According to ML-DFT-r2SCAN, cubic CsF (Pm3̄m) (remark: without LO-TO splitting) has a highest zone-center phonon of 135 cm-1. According to ML-DFT-r2SCAN, TeSO5 (P-1) (remark: without LO-TO splitting) has a highest zone-center phonon of 1239 cm-1. According to ML-DFT-r2SCAN, hexagonal K₃HoSi₂O₇ (P6₃/mcm) (remark: without LO-TO splitting) has a highest zone-center phonon of 1088 cm-1. At the ML-DFT-r2SCAN level, orthorhombic Sr₃Ti₂O₇ (Cmc2₁) (remark: without LO-TO splitting) shows a highest zone-center phonon of 750 cm-1. According to ML-r²SCAN+U, ZnCoIn4O8 (F-43m) (remark: without LO-TO splitting) has a highest zone-center phonon of 611 cm-1. According to ML-HSEsol, GaSeI7 (Pc) (remark: without LO-TO splitting) has a highest zone-center phonon of 245 cm-1. At the ML-r²SCAN+rVV10 level, triclinic NaLi₄AlI₇Br (P1) (remark: without LO-TO splitting) shows a highest zone-center phonon of 378 cm-1. According to ML-r²SCAN+rVV10, BiSI (Pm) (remark: without LO-TO splitting) has a highest zone-center phonon of 284 cm-1. According to ML-PBEsol+U, triclinic CaMoO₄ (P1̄) (remark: without LO-TO splitting) has a highest zone-center phonon of 941 cm-1. At the ML-r²SCAN+rVV10 level, triclinic Cr₈Te₇At₈S (P1) (remark: without LO-TO splitting) shows a highest zone-center phonon of 311 cm-1. According to ML-r²SCAN+U, rhombohedral LiFeBO₃ (R3) (remark: without LO-TO splitting) has a highest zone-center phonon of 1238 cm-1. At the ML-DFT-r2SCAN level, orthorhombic NbCa₃ (Pmmn) (remark: without LO-TO splitting) shows a highest zone-center phonon of 215 cm-1. At the ML-DFT-r2SCAN level, Ba3Mg2Fe15Co2Pd3 (Pc) (remark: without LO-TO splitting) shows a highest zone-center phonon of 341 cm-1. According to ML-DFT-r2SCAN, La3CuS5 (P63cm) (remark: without LO-TO splitting) has a highest zone-center phonon of 331 cm-1. According to ML-DFT-r2SCAN, monoclinic Ba₂₀In₃Bi₉O₄ (P2₁) (remark: without LO-TO splitting) has a highest zone-center phonon of 285 cm-1. At the ML-DFT-r2SCAN level, monoclinic Pd₅Cu₇ (C2/m) (remark: without LO-TO splitting) shows a highest zone-center phonon of 247 cm-1. According to ML-DFT-r2SCAN, SnIrO3 (Pnma) (remark: without LO-TO splitting) has a highest zone-center phonon of 657 cm-1. According to ML-r²SCAN+rVV10, triclinic Li₂B₂O₄(OH)₄·6H₂O (P1̄) (remark: without LO-TO splitting) has a highest zone-center phonon of 3739 cm-1. According to ML-DFT-r2SCAN, monoclinic Y₂VInSe₂O₁₂ (Pm) (remark: without LO-TO splitting) has a highest zone-center phonon of 883 cm-1. According to ML-r²SCAN+U, cubic Al₃Ni₈WO₁₈ (Fd3̄m) (remark: without LO-TO splitting) has a highest zone-center phonon of 803 cm-1. At the ML-r²SCAN+rVV10 level, monoclinic K₂Mg₃PtW₇Se₂₀ (C2/c) (remark: without LO-TO splitting) shows a highest zone-center phonon of 316 cm-1. At the ML-DFT-r2SCAN level, CaZnP14 (Pnma) (remark: without LO-TO splitting) shows a highest zone-center phonon of 481 cm-1. At the ML-DFT-r2SCAN level, monoclinic MgAu₂O₄ (P2₁/c) (remark: without LO-TO splitting) shows a highest zone-center phonon of 665 cm-1. According to ML-r²SCAN+U, tetragonal Y₃Fe₄GaO₁₂ (I4̄2d) (remark: without LO-TO splitting) has a highest zone-center phonon of 700 cm-1.